R-3m NaHoS2(10-14) on Pna21 CdP2(100)
functional: ML-r2SCAN+rVV10
remark: this method failed a lab check
work of separation per unit area: 0.60 J m⁻²

P4/nmm SnO(001) on Pm-3m TmTl(111), fit 2
functional: ML-r2SCAN+rVV10
remark: this method failed a lab check
work of separation per unit area: 1.06 J m⁻²

Fm-3m Pd(111) on R-3m B(11-20)
functional: ML-r2SCAN+rVV10
remark: this method failed a lab check
work of separation per unit area: 3.71 J m⁻²

BaNb7O9(001) on top of Al(100)
functional: ML-r2SCAN+rVV10
remark: this method failed a lab check
work of separation per unit area: 1.12 J m⁻²

LaRhO3(001) on top of CuInSe2(110)
functional: ML-r2SCAN+rVV10
remark: this method failed a lab check
work of separation per unit area: 1.47 J m⁻²

Ba2ZnBi2(010) on top of MgO(100)
functional: ML-r2SCAN+rVV10
remark: this method failed a lab check
work of separation per unit area: 0.38 J m⁻²

body-centered cubic W(110) on top of Ba4As2O(001)
functional: ML-r2SCAN+rVV10
remark: this method failed a lab check
work of separation per unit area: 1.42 J m⁻²

ScAlN2(010) [wurtzite (10-10)] on top of TiC(100)
functional: ML-r2SCAN+rVV10
remark: this method failed a lab check
work of separation per unit area: 1.83 J m⁻²

Fm-3m ThO2(111) on Pm-3m SrTiO3(100)
functional: ML-r2SCAN+rVV10
remark: this method failed a lab check
work of separation per unit area: 1.33 J m⁻²

InSe(0001) (P63/mmc) on top of Ni(111)
functional: ML-r2SCAN+rVV10
remark: this method failed a lab check
work of separation per unit area: 1.10 J m⁻²

PrPt2(111) on top of monoclinic MoO2(010)
functional: ML-r2SCAN+rVV10
remark: this method failed a lab check
work of separation per unit area: 2.78 J m⁻²

Co2FeAl(100) on top of AlGaAs2(112) [zincblende (110)]
functional: ML-r2SCAN+rVV10
remark: this method failed a lab check
work of separation per unit area: 2.67 J m⁻²

TiC(100) on top of VH2(111)
functional: ML-r2SCAN+rVV10
remark: this method failed a lab check
work of separation per unit area: 2.19 J m⁻²

rhombohedral MoS2(0001) on top of SrMg2Bi2(0001)
functional: ML-r2SCAN+rVV10
remark: this method failed a lab check
work of separation per unit area: 0.42 J m⁻²

Pm-3m TbMg(100) on P4/mmm CoPt(001), fit 2
functional: ML-r2SCAN+rVV10
remark: this method failed a lab check
work of separation per unit area: 4.53 J m⁻²

PrCd(110) on top of BaZnF4(010)
functional: ML-r2SCAN+rVV10
remark: this method failed a lab check
work of separation per unit area: 0.88 J m⁻²